Output of a DFT surrogate for possibly hypothetical materials (not calculations).

1. trigonal Ba1 Bi1 H1 Mg1 (P3m1): ML-r2SCAN shifted to the HSE06 gap + spin-orbit coupling estimated excess of the optical onset over the energy gap 0.317 eV
2. CrNbF6 (I4/mmm): ML-r2SCAN+U shifted to the HSE06 gap estimated excess of the optical onset over the energy gap 0.292 eV
3. Cs2ZnRu(BN)6 (Fm-3m): ML-r2SCAN shifted to the HSE06 gap estimated excess of the optical onset over the energy gap 0.311 eV
4. monoclinic Be1 O6 V2 (P2$_1$/c): ML-r2SCAN shifted to the HSE06 gap estimated excess of the optical onset over the energy gap 0.144 eV
5. triclinic C$_{12}$H$_{18}$CdTi$_2$O$_6$ (P$\bar{1}$): ML-r2SCAN+rVV10 shifted to the HSE06 gap estimated excess of the optical onset over the energy gap 0.034 eV
6. rhombohedral Cd3 Cu2 F22 Rb4 Zn3 (R$\bar{3}$): ML-r2SCAN shifted to the HSE06 gap estimated excess of the optical onset over the energy gap 0.027 eV
7. K3Li2AtO6 (C2/m): ML-r2SCAN shifted to the HSE06 gap estimated excess of the optical onset over the energy gap 0.489 eV
8. monoclinic Cl2 Cs4 H1 I1 (P2/m): ML-r2SCAN+rVV10 shifted to the HSE06 gap estimated excess of the optical onset over the energy gap 0.166 eV
9. monoclinic C$_{11}$H$_{20}$Cl$_2$GeBr$_2$ (Cc): ML-r2SCAN+rVV10 shifted to the HSE06 gap estimated excess of the optical onset over the energy gap 0.050 eV
10. Cs2HfNb2Se9 (P21): ML-r2SCAN+rVV10 shifted to the HSE06 gap estimated excess of the optical onset over the energy gap 0.117 eV
11. triclinic Al2 Mg1 O6 Pb1 (P1): ML-r2SCAN+U shifted to the HSE06 gap estimated excess of the optical onset over the energy gap 0.187 eV
12. orthorhombic Ba7 Mg8 O16 Sr1 (Pnma): ML-r2SCAN shifted to the HSE06 gap estimated excess of the optical onset over the energy gap 0.414 eV
13. Rb2NaRhBr6 (P-3m1): ML-r2SCAN+rVV10 shifted to the HSE06 gap estimated excess of the optical onset over the energy gap 0.262 eV
14. monoclinic Co1 Cs2 O2 (P2$_1$/c): ML-r2SCAN+U shifted to the HSE06 gap estimated excess of the optical onset over the energy gap 0.103 eV
15. rhombohedral Mn1 Na2 O8 Sn3 (R$\bar{3}$m): ML-r2SCAN+U shifted to the HSE06 gap estimated excess of the optical onset over the energy gap 1.551 eV
16. triclinic Bi1 F6 Sm1 (P$\bar{1}$): ML-r2SCAN+U shifted to the HSE06 gap (remark: 4f levels left out) estimated excess of the optical onset over the energy gap 0.185 eV
17. monoclinic Br3 Cl1 F9 I3 Mn8 (C2): ML-r2SCAN+U+rVV10 shifted to the HSE06 gap estimated excess of the optical onset over the energy gap 0.545 eV
18. rhombohedral Cr2 O11 Ru2 (R$\bar{3}$c): ML-r2SCAN+U shifted to the HSE06 gap estimated excess of the optical onset over the energy gap 0.080 eV
19. monoclinic K2 Mo3 Ni2 O12 (P2$_1$/c): ML-r2SCAN+U shifted to the HSE06 gap estimated excess of the optical onset over the energy gap 0.065 eV
20. orthorhombic Al1 As2 Na1 Rb2 (Ibam): ML-r2SCAN+rVV10 shifted to the HSE06 gap estimated excess of the optical onset over the energy gap 0.284 eV
21. triclinic Br14 Fe2 I2 Na3 Tl1 U1 (P1): ML-r2SCAN+U shifted to the HSE06 gap estimated excess of the optical onset over the energy gap 0.103 eV
22. Tl4ZnCuBr6Cl2 (R-3): ML-r2SCAN+rVV10 shifted to the HSE06 gap estimated excess of the optical onset over the energy gap 0.083 eV
23. triclinic F4 Hg5 Mo1 O10 Sn2 (P1): ML-r2SCAN shifted to the HSE06 gap estimated excess of the optical onset over the energy gap 0.643 eV
24. orthorhombic Cd1 Ni2 O7 Ti2 (Fmm2): ML-r2SCAN+U shifted to the HSE06 gap estimated excess of the optical onset over the energy gap 0.341 eV